These calculated values have been blurred a little, so none is exact

When mobile interstitial Sb [+5] in α-Al2O3 is calculated with approximate r2SCAN (remark: In r2SCAN a form with the displaced host atom further from the guest, or the host further rearranged, lies up to 0.7 eV below the lowest compact form), the diffusion barrier (in all three dimensions) is 4.79 eV.
We ran approximate HSE06 on interstitially diffusing Ni, q = 0 in silicon and found that its long-range migration barrier (in all three dimensions) is 0.05 eV.
We ran approximate HSE06 on the Ti_Hf-V_O pair in monoclinic HfO2 (P21/c) and found that its binding energy (positive if they attract) (between neutral defects) is 1.39 eV.
When Mg on Ti's site next to a vacancy of Sr in tetragonal SrTiO3 is calculated with approximate HSE06 (remark: sensitive to the host's soft mode; the perfect host can distort, which the reference lacks; Mg_Ti–v_Sr(-4) may not be converged), the energy released by the reaction Mg_Ti(-2) + v_Sr(-2) → Mg_Ti–v_Sr(-4) is -0.25 eV.
We ran approximate HSE06 on a nearest-neighbor pair of tin at a silicon site and substitutional boron on the silicon sublattice in quartz (SiO2) (P3221) and found that its binding energy of the -1 complex is 0.07 eV.
We ran approximate r2SCAN on Ag hopping via vacancies in Co (P63/mmc) (hcp, on Co's site, paired with a vacancy of Co) and found that its kinetic barrier to long-range diffusion (within the (0 0 1) plane) is 0.72 eV.
We ran approximate HSE06 on the Cl_S-Ti_Mo pair in bulk 2H-MoS2 and found that its binding energy (positive if they attract) (between neutral defects) is 1.61 eV.
When a vacant Ga site beside Cd at a Ga site in wurtzite GaN (P63mc) is calculated with approximate HSE06 (remark: Cd_Ga–v_Ga(0) can rearrange into a lower defect; the host may rearrange around Cd_Ga–v_Ga(0); Cd_Ga–v_Ga can rearrange into a lower defect), the fixed-charge binding energy for Cd_Ga(-1) + v_Ga(+1) → Cd_Ga–v_Ga(0) is 1.62 eV.